Properties predicted by machine learning for possibly hypothetical materials (not calculations)

ML-r²SCAN with hybrid band edges run on a-B0.8Mg0.2O1.2N0.13–ML WSe2 interface (remark: a learned potential made the glass; this method failed a lab check) finished: conduction band offset (barrier for electrons) = 2.51 eV
ML-r2SCAN run on amorphous SiO2–HfO2 dielectric stack incorporating a layer of Ba–Tm–O with cation fractions of 50% Ba and 50% Tm (remark: a learned potential made the glass; this method failed a lab check; the HfO2 is largely crystalline) finished: threshold voltage shift ΔV_th = -0.888 V
ML-r²SCAN with HSE06 band edges run on In7TiIrO8 (No. 216), H interstitial defect (H_i), at the defect's most favorable μ limit (remark: further charges may be stable) finished: E_form (E_F at midgap) = 0.30 eV
ML-r²SCAN+rVV10 run on silicon (No. 229), (110) surface plane finished: workfunction = 4.82 eV
ML-r2SCAN run on Sr2Ti3Bi6O17 (No. 1) finished: m_h* = 4.5 mₑ
ML-r²SCAN+rVV10 with HSE06 band edges run on ML PtTe2 in contact with In(101) (remark: this method failed a lab check) finished: Φ_Bn = 0.60 eV
ML-r²SCAN+rVV10 run on CH5FO4AsSc (P212121) finished: G = 15.8 GPa
ML-r²SCAN+rVV10 run on amorphous Se36Y32La28Sr4 oxide (remark: a learned potential made the glass) finished: tensile modulus = 67 GPa
ML-r²SCAN+rVV10 with HSE06 band edges run on RuAl(110) on LaOBr(001) (matlockite structure) finished: Φ_Bn = 1.47 eV
ML-HSE06 + SOC run on GaSb/In0.375Al0.625As0.5Sb0.5 heterostructure, strained to GaAs0.3125Sb0.6875 (001) (remark: this method failed a lab check) finished: valence band step from the second layer to the first layer = 0.60 eV
ML-r2SCAN run on Nb10CoHgS12 (No. 35), (110) surface plane finished: workfunction = 4.29 eV
ML-r2SCAN run on ScGeTe3 (No. 148), (11-20) surface plane, from the bulk band edges finished: IP = 5.55 eV